| compound | symmetry | case | method | remark | result |
|---|---|---|---|---|---|
| Rb₄ZnGaSbTe₅ | R3m | temperature: 300 | ML-r2SCAN+rVV10 | - | isotopically pure average lattice thermal conductivity at 300 K (r2SCAN, BTE) 0.52 W/m-K |
| monolayer MoSi2N4 on Al(100) | - | - | ML-r2SCAN+rVV10 with HSE06 band edges | this method failed a lab check | electron barrier height 0.65 eV |
| Hf₃ZrSnGa₁₁ | P1 | - | ML-r²SCAN | - | B0 105 GPa |
| Immm Ti3B4(001) on Fm-3m PbS(111) | - | - | ML-r2SCAN+rVV10 | this method failed a lab check | work of separation 2.10 J m-2 |